Surrogate-model predictions

Formula, Theory, Remark, Ideal work of separation (W_sep) [J m⁻²]
hexagonal Zn (0001)/tetragonal NbAs (101) stack, ML-predicted r²SCAN+rVV10, -, 1.76
cubic Cs2TeBr6 (100)/cubic K3AuO (110) stack, ML-predicted r²SCAN+rVV10, -, 0.47
tetragonal NbIr (101)/rhombohedral Bi2Te2Se (0001) stack, ML-predicted r²SCAN+rVV10, this method failed a lab check: work of separation, 1.37
orthorhombic SrHfO3 (010)/cubic Rb2Te (110) stack, ML-predicted r²SCAN+rVV10, -, 0.5
tetragonal Ba2HfS4 (001)/tetragonal Ba2OTe (001) stack, ML-predicted r²SCAN+rVV10, -, 0.76
hexagonal NiSb (10-10)/cubic YIr2 (110) stack, ML-predicted r²SCAN+rVV10, -, 2.83
cubic TaN (100)/tetragonal Pa (101) stack, ML-predicted r²SCAN+rVV10, -, 3.63
cubic GaAs (110)/tetragonal NdSF (001) stack, ML-predicted r²SCAN+rVV10, -, 0.64
rhombohedral NaScO2 (10-14)/tetragonal HgI2 (001) stack, ML-predicted r²SCAN+rVV10, -, 0.29
tetragonal Ga2Te5 (100)/hexagonal InN (10-10) stack, ML-predicted r²SCAN+rVV10, -, 0.54
TiSi2 (001) (Cmcm)/orthorhombic Ag2GeS3 (110) stack, ML-predicted r²SCAN+rVV10, this method failed a lab check: work of separation, 1.5
orthorhombic FeAl3Si2 (001)/cubic ZrC (100) stack, ML-predicted r²SCAN+rVV10, -, 2.39